Task: estimate the ML-r2SCAN with HSE06's shift result for amorphous Ge84Si16 oxide (remark: a learned potential made the glass; this method failed a lab check).
Answer: predicted Tauc gap 5.11 eV

Q: What does ML-r2SCAN with HSE06's shift give for Al2O3–La2O3–Ta2O5 glass (40 mol% Al2O3, 32 mol% La2O3, 28 mol% Ta2O5) (remark: a learned potential made the glass; this method failed a lab check)?
A: The predicted Tauc gap is 5.23 eV.

Task: estimate the ML-r2SCAN with HSE06's shift result for S53Al35Zr12 glass (remark: a learned potential made the glass; this method failed a lab check).
Answer: predicted Tauc gap 2.77 eV

Q: What does ML-r2SCAN with HSE06's shift give for amorphous Te56Al32B12 oxynitride with 55% N (remark: a learned potential made the glass; this method failed a lab check)?
A: The predicted Tauc gap is 2.59 eV.

Q: What does ML-r2SCAN with HSE06's shift give for TiO2–P2O5 glass (85.7 mol% TiO2, 14.3 mol% P2O5) (remark: a learned potential made the glass; this method failed a lab check)?
A: The predicted Tauc gap is 4.12 eV.

Task: estimate the ML-r2SCAN with HSE06's shift result for Nb2O5-In2O3 glass (molar ratio 85:15) (remark: a learned potential made the glass; this method failed a lab check).
Answer: predicted Tauc gap 4.15 eV

Task: estimate the ML-r2SCAN with HSE06's shift result for Ga0.52Si0.48O0.89N0.57 glass (remark: a learned potential made the glass; this method failed a lab check).
Answer: predicted Tauc gap 3.88 eV

Q: What does ML-r2SCAN with HSE06's shift give for Ta0.68Mg0.32O1.32N0.46 glass (remark: a learned potential made the glass; this method failed a lab check)?
A: The predicted Tauc gap is 3.71 eV.

Task: estimate the ML-r2SCAN with HSE06's shift result for Zr0.76W0.24O1.41N0.55 glass (remark: a learned potential made the glass; this method failed a lab check).
Answer: predicted Tauc gap 3.28 eV

Task: estimate the ML-r2SCAN with HSE06's shift result for SiO2-TeO2 glass (molar ratio 77:23) (remark: a learned potential made the glass; this method failed a lab check).
Answer: predicted Tauc gap 4.31 eV

Q: What does ML-r2SCAN with HSE06's shift give for Ta2O5–Al2O3–TiO2 glass (46 mol% Ta2O5, 31 mol% Al2O3, 23 mol% TiO2) (remark: a learned potential made the glass; this method failed a lab check)?
A: The predicted Tauc gap is 4.49 eV.

Q: What does ML-r2SCAN with HSE06's shift give for Al2O3–ZnO glass (48.1 mol% Al2O3, 51.9 mol% ZnO) (remark: a learned potential made the glass; this method failed a lab check)?
A: The predicted Tauc gap is 4.00 eV.

Task: estimate the ML-r2SCAN with HSE06's shift result for Se77Ta14Ga9 glass (remark: a learned potential made the glass; this method failed a lab check).
Answer: predicted Tauc gap 1.51 eV

Task: estimate the ML-r2SCAN with HSE06's shift result for amorphous Si43Al40Zr17 oxynitride with 33% N (remark: a learned potential made the glass; this method failed a lab check).
Answer: predicted Tauc gap 4.08 eV

Task: estimate the ML-r2SCAN with HSE06's shift result for Al2O3–GeO2–HfO2 glass (33.3 mol% Al2O3, 48 mol% GeO2, 18.7 mol% HfO2) (remark: a learned potential made the glass; this method failed a lab check).
Answer: predicted Tauc gap 4.94 eV

Task: estimate the ML-r2SCAN with HSE06's shift result for La2O3-B2O3-Y2O3 glass (molar ratio 56:34:10) (remark: a learned potential made the glass; this method failed a lab check).
Answer: predicted Tauc gap 5.66 eV